Machine-learning estimates, not calculations

crystal & space group & system & method & remark & result \\
\hline
h-BN & P63/mmc & Sc on B's site next to interstitial F & surrogate hybrid DFT (HSE06) & shallow levels aren't counted & (+/0) donor level above the valence band 1.15 eV \\
monoclinic hafnium dioxide & P2$_{1}$/c & complex of a Cr interstitial defect and a substitutional F impurity at the O site & ML-predicted hybrid DFT (HSE06) & shallow levels aren't counted & (4+/3+) transition level above the valence band 1.94 eV \\
zinc-blende ZnS & - & complex of a substitutional Si impurity at the Zn site and a substitutional O impurity at the S site & ML-estimated hybrid DFT (HSE06) & shallow levels aren't counted & (2+/0) transition level above the valence band 2.19 eV \\
beta-Si3N4 & P63/m & Fe on Si's site next to S on N's site & ML-predicted hybrid DFT (HSE06) & shallow levels aren't counted & (+/0) donor level above the valence band 0.57 eV \\
diamond-cubic germanium & - & complex of a vanadium interstitial defect and an O interstitial defect & ML-predicted hybrid DFT (HSE06) & shallow levels aren't counted & (2+/+) double donor level above the valence band 0.11 eV \\
4H-carborundum & - & complex of a F interstitial defect and a substitutional Mg impurity at the C site & surrogate hybrid DFT (HSE06) & shallow levels aren't counted & (3+/2+) triple donor level above the valence band 0.16 eV \\
cubic MgO (magnesia) & Fm-3m & complex of a substitutional Sc impurity at the Mg site and a substitutional Cd impurity at the Mg site & ML-estimated hybrid DFT (HSE06) & shallow levels aren't counted & (+/0) donor level above the valence band 5.92 eV \\
monoclinic ZrO2 & P21/c & Mo on Zr's site next to interstitial K & estimated hybrid DFT (HSE06) & shallow levels aren't counted & (-/2-) double acceptor level above the valence band 5.19 eV \\
wurtzite GaN & P63mc & C on N's site next to Ga on N's site & ML-estimated hybrid DFT (HSE06) & shallow levels aren't counted & (-/2-) double acceptor level above the valence band 3.18 eV \\
theta-aluminium oxide & - & complex of a substitutional N impurity at the O site and a substitutional Be impurity at the Al site & surrogate hybrid DFT (HSE06) & shallow levels aren't counted & (4+/3+) transition level above the valence band 0.36 eV \\
diamond cubic elemental silicon & Fd-3m & complex of a Zn substitutional and a Co substitutional & ML-estimated hybrid DFT (HSE06) & shallow levels aren't counted & (+/0) donor level above the valence band 0.02 eV \\
cubic C (carbon) & Fd-3m & complex of a N interstitial defect and a lattice vacancy & estimated hybrid DFT (HSE06) & shallow levels aren't counted & (0/-) acceptor level above the valence band 2.64 eV \\
romarchite (stannous oxide) & - & complex of a substitutional Te impurity at the O site and a substitutional N impurity at the O site & ML-hybrid DFT (HSE06) & shallow levels aren't counted & (2+/+) double donor level above the valence band 0.13 eV \\
wurtzite AlN & P63mc & Na on Al's site next to Ta on Al's site & ML-hybrid DFT (HSE06) & shallow levels aren't counted & (2+/+) double donor level above the valence band 0.35 eV \\
zircon-type hafnium orthosilicate & - & complex of an O vacancy and a substitutional Sc impurity at the Hf site & ML-hybrid DFT (HSE06) & shallow levels aren't counted & (+/-) transition level above the valence band 3.86 eV \\
zinc-blende indium(III) phosphide & - & complex of a substitutional Ti impurity at the In site and a substitutional Cd impurity at the In site & ML-hybrid DFT (HSE06) & shallow levels aren't counted & (0/-) acceptor level above the valence band 1.33 eV \\
α-quartz silicon dioxide & - & complex of a substitutional Te impurity at the O site and a substitutional P impurity at the Si site & ML-hybrid DFT (HSE06) & shallow levels aren't counted & (2+/+) double donor level above the valence band 0.46 eV \\
beta-gallia & C2/m & complex of a F interstitial defect and a substitutional La impurity at the Ga site & ML-hybrid DFT (HSE06) & shallow levels aren't counted & (+/0) donor level above the valence band 0.73 eV \\
monoclinic HfZrO$_{4}$ (hafnium zirconate) & Pc & complex of a substitutional Ca impurity at the Zr site and a substitutional Be impurity at the Zr site, ordered alloy & estimated hybrid DFT (HSE06) & shallow levels aren't counted & (+/0) donor level above the valence band 0.78 eV \\
A-lanthanum(III) oxide & - & complex of a Mn interstitial defect and a substitutional Se impurity at the O site & ML-hybrid DFT (HSE06) & shallow levels aren't counted & (+/0) donor level above the valence band 3.6 eV \\
rhombohedral lanthanum aluminum oxide & R-3c & complex of a substitutional I impurity at the O site and a substitutional F impurity at the O site & surrogate hybrid DFT (HSE06) & shallow levels aren't counted & (2+/0) transition level above the valence band 5.22 eV \\
InGaZnO4 & P2/m & Ba on Ga's site next to Si on Ga's site, an ordered alloy & ML-hybrid DFT (HSE06) & shallow levels aren't counted & (2+/+) double donor level above the valence band 0.48 eV \\
zinc-blende GeSi & - & complex of a Si vacancy and a substitutional In impurity at the Ge site, ordered alloy & surrogate hybrid DFT (HSE06) & shallow levels aren't counted & (-/2-) double acceptor level above the valence band 0.77 eV \\
antiferrodistortive strontium titanium oxide & - & complex of a Mn interstitial defect and a substitutional F impurity at the O site & estimated hybrid DFT (HSE06) & shallow levels aren't counted & (3+/2+) triple donor level above the valence band 2.16 eV \\